Crystal, Symmetry, Method, Elastic tensor component C11 [GPa]
NdHg, Pm3̄m, ML-r²SCAN, 79